Estimated by a model fitted to DFT

Calculations on Pt on Si's site next to interstitial vanadium (V, which isn't a vacancy) in diamond cubic Si (Fd-3m) with surrogate HSE06 hybrid DFT yield an association energy for (Pt_Si-vanadiumᵢ)⁺¹ from Pt_Si⁰ + vanadiumᵢ⁺¹ (> 0 is attractive) of 1.24 eV. Calculations on the 1NN complex of a single N atom replacing O with a single Se atom replacing O in θ-Al2O3 (C2/m) with ML-estimated HSE06 yield a neutral binding energy of 0.35 eV. With ML-predicted HSE06, we obtain for the C_N-Ge_B complex in bulk hexagonal BN an energy lowering upon pairing, C_N(-1) + Ge_B(+1) → C_N–Ge_B(0) of 2.22 eV. With ML-estimated DFT-HSE06, we obtain for a complex of oxygen-site silicon and vanadium in an interstitial position in A-type lanthanum(III) oxide (remark: shallow levels aren't counted) a (-1/-2) level relative to the valence band maximum of 4.61 eV.